Note: every value here is a machine-learned estimate of the named method's result; none was calculated or measured. Some random noise has been added.

With exchange and correlation described by surrogate r2SCAN, the dopant segregation energy (best interface site relative to the semiconductor interior, negative if the interface is preferred) for Bi on the Ge sublattice at the buried interface of V3Si (A15)-covered Ge(110) (remark: an idealized interface) is about -1.13 eV.
The solute segregation energy (energy with the dopant at its preferred interface site less that with it in the semiconductor) for an extra Ti atom between lattice sites at the interface of Sn (white tin) on Ge(111) (remark: an idealized interface), according to surrogate r2SCAN, is -2.7 eV.
When interstitial O sitting between the PdGe film and the Si(001) surface (remark: an idealized interface) is treated with surrogate r2SCAN, the interfacial segregation energy (energy at the preferred interface site, taking the semiconductor interior as zero) is -0.7 eV.
In this work, the interface segregation energy (referenced to the dopant inside the semiconductor, negative if the best interface site attracts it) for the W_i defect in the interfacial region of ZrGe/Si(001) (remark: an idealized interface) at the surrogate r2SCAN level is -3.12 eV.
Our surrogate r2SCAN estimate of the interface segregation energy for an extra H atom between lattice sites at an interface site in the Mo3Ga/Si(111) stack (remark: an idealized interface) is about -0.9 eV.
Here the minimum segregation energy (interface minus semiconductor interior, at the most favourable site) for an extra C atom between lattice sites in the interfacial region of Pd5In3 (relaxed from COD 1539292)/Si(111) (remark: an idealized interface) is given by surrogate r2SCAN as -2.00 eV.
Applied to an interface between Zr2Si (relaxed from COD 2310931) and Ge(001) containing Te on the Ge sublattice (remark: an idealized interface), surrogate r2SCAN gives the best-site segregation energy as about -2.80 eV.
The table lists the surrogate r2SCAN interfacial dopant segregation energy for the Ga_Si substitutional defect placed at the Ni3Ge-on-Si(110) interface (remark: an idealized interface) as -0.39 eV.
Note on one N atom in an interstitial position at the interface of Pd on SiGe(001) (remark: an idealized interface): interface segregation energy (referenced to the dopant inside the semiconductor, negative if the best interface site attracts it) with surrogate r2SCAN is about -1.3 eV.
